# A fitted model's guesses for known or invented materials (not simulated directly)

formula & symmetry & method & heat of formation with spin-orbit effects included [eV/atom] \\
\hline
Nb$_3$SnC$_2$ & P6$_3$/mmc & ML-DFT (r2SCAN) & -0.51 \\
Sr$_2$PtSb & Pnma & ML-r2SCAN+rVV10 & -1.01 \\
LiTiV2F15 & P21 & ML-DFT (r2SCAN) & -3.12 \\
IrAu$_3$Zr$_4$ & P4/mmm & ML-DFT (r2SCAN) & -0.68 \\
Na$_2$NiNpSe$_4$ & P2/m & ML-DFT (r2SCAN) & -1.21 \\
Cs2ZrW3O12 & C2 & ML-DFT (r2SCAN) & -2.64 \\
CsScHf$_7$O$_{16}$ & P1 & ML-DFT (r2SCAN) & -3.63 \\
ZnHf2Ir2 & P4/mbm & ML-DFT (r2SCAN) & -0.78 \\
Rb$_3$TlGe$_3$F$_{10}$ & P2$_1$/c & ML-DFT (r2SCAN) & -2.54 \\
ScPtAu2 & Cmcm & ML-DFT (r2SCAN) & -0.78 \\
BeInRuPb$_2$F$_{12}$ & R$\bar{3}$m & ML-DFT (r2SCAN) & -2.52 \\
Sr$_6$Ta$_3$BiB$_2$O$_{18}$ & C2/m & ML-DFT (r2SCAN) & -3.04 \\